Estimates, from a fitted model

# ML-estimated elastic constant C44 [GPa]; ML-estimated Debye temperature θ_D [K]; ML-estimated thermal conductivity [W/(m K)]; ML-estimated modulus of compression [GPa]; ML-estimated mean atomic volume [Å³]
Al0.094Fe0.846O, 55 485 3.66 170 10.3
Cu0.1Sb7Mo2.9, 67 284 4.63 110 22
NaSrTb₂BrO₇, 47.4 389 1.15 90 14.4
Gd2As2S7 (Fd-3m), 25.4 251 1.14 48 23
CsK3Cr2O8, 10.6 255 1.47 27 17.8
Mn₂.₄₃Fe₀.₄₇Ca₀.₁₂Al₁.₇₈₂In₀.₁₉₈Si₃O₁₂, 93 699 3.77 180 9.9
Mo0.48V0.52 (Im-3m), 51 401 96 220 14.6
Y₁₀Si₃Ni, 38.9 300 1.40 61 26
Na₄I₂S, 11.0 208 1.03 20 29
MgP₂, 28.2 412 7.2 51 22
Y₃SiAsO₉, 62 512 2.88 150 12.3
YO₅, 21.6 354 2.41 50 13.5
CuNi₄, 116 439 139 170 11.0
DyGeIr, 85 296 9.0 150 18.5
LiN, 21.0 576 26.5 47 9.3
LiTiV, 25.7 358 18.2 57 16.8